Estimates, from a fitted model

compound | ML-estimated band gap [eV]
Cs₂Sn₃(YbS₅)₂ is 1.89
Li2TiCl6 is 2.84
K₂GeO₄ is 4.36
Sb₂Ru₃S₂ is 0.75
Sr(OH)Br is 5.75
BiAsTeSe₂ is 0.34
Ba₃Sn₀.₅Bi₂.₅Se₈ is 0.77
CsCoI₃ (P6₃/mmc) is 2.14
NbS4 is 1.31
LiH₃WO₅ is 4.84
KLaSnS₄ is 2.73
BeSiAs2 is 1.70
Cr₁.₉₆S₀.₁₈Se₂.₈₂ is 0.75
Ga5Se6 is 2.12
Ni₀.₆Cu₀.₄O (Fm3̄m) is 1.91
Br₅CoNa₃ is 3.41
CsSnAuS₃ is 2.44
NaTiCu₃Se₄ is 1.79
Tm1.95Lu0.05O3 is 5.39
Fe₃Te₂.₁₅Se₀.₈₅ is 0.54
PtRu₂Se₆ is 0.60
K₁₀Cd₄Si₄Se₁₇ is 2.70
La₃In₂Te₇I is 0.99
Ce₀.₂Bi₀.₈SCl is 1.54